Output of a DFT surrogate for known or invented materials (not calculations)

Task: estimate the ML-PBEsol result for BaPd4 in P-3.
Answer: shear modulus 29.7 GPa

Q: What does ML-r²SCAN give for Y2Mg3Be9P10 in P2_1/c, No. 14?
A: The shear modulus is 65 GPa.

Q: What does ML-r2SCAN+rVV10 give for Ti13W2O32 in C2, No. 5?
A: The shear modulus is 67 GPa.

Task: estimate the ML-r²SCAN result for ThCN in P4/nmm, No. 129.
Answer: shear modulus 52 GPa

Task: estimate the ML-r²SCAN result for LiOsIr2 in Imm2.
Answer: shear modulus 130 GPa

Q: What does ML-r2SCAN+rVV10 give for Cs4IBr3 in F-43m?
A: The shear modulus is 4.17 GPa.

Q: What does ML-r²SCAN give for KSb4H3Br8 in Pmm2, No. 25?
A: The shear modulus is 4.9 GPa.

Task: estimate the ML-r²SCAN result for Mg5Zr2V5Co2Rh3Au3 in P2/m, No. 10.
Answer: shear modulus 55 GPa

Q: What does ML-r²SCAN give for Hf5ZrZn6 in Immm, No. 71?
A: The shear modulus is 53 GPa.

Q: What does ML-r²SCAN give for Al8V15B12Pd15 in Amm2, No. 38?
A: The shear modulus is 97 GPa.

Task: estimate the ML-r2SCAN+rVV10 result for K14P7Pt3Pb14Se21 in R3m, No. 160.
Answer: shear modulus 16.9 GPa

Q: What does ML-r2SCAN+rVV10 give for BaAu3Ga2 in Cmcm, No. 63?
A: The shear modulus is 23.0 GPa.

Q: What does ML-r²SCAN give for SrCuIn in P2_1/m, No. 11?
A: The shear modulus is 18.0 GPa.

Q: What does ML-r²SCAN give for CuRuAl12 in Amm2?
A: The shear modulus is 60 GPa.

Task: estimate the ML-r²SCAN result for ScCu4Ga in F-43m, No. 216.
Answer: shear modulus 66 GPa

Q: What does ML-r²SCAN give for NbSn3N4 in Pbam?
A: The shear modulus is 37.5 GPa.